Surrogate-model predictions

silicon, nearest-neighbor pair of a Na atom at an interstitial site and interstitial N / surrogate HSE06 (remark: shallow levels aren't counted) / thermodynamic charge transition level (+2/+1) from the valence band: 0.06 eV
hexagonal GaN, fluorine interstitial paired with interstitial oxygen / ML-HSE06 (remark: shallow levels aren't counted) / transition level above valence band (0/-1): 1.08 eV